A fitted model's guesses for materials that may not exist (not first-principles results).

compound; functional; result
Pa-3 PtP2(100) on P3121 GeO2(10-11); ML-r²SCAN+rVV10 with HSE06 band edges; electron barrier from GeO2 into PtP2 -0.38 eV
P-3m1 La2O3(0001) on I-42m Cu2ZnGeS4(110); ML-r²SCAN+rVV10 with HSE06 band edges; electron barrier from Cu2ZnGeS4 into La2O3 2.18 eV
I4/mmm Rb2HgO2(001) on P21/c ZrO2(111); ML-r²SCAN+rVV10 with HSE06 band edges; electron barrier from ZrO2 into Rb2HgO2 2.05 eV
F-43m AlP(111)A on Fd-3m Ge(111); ML-r²SCAN+rVV10 with HSE06 band edges; electron barrier from Ge into AlP -0.13 eV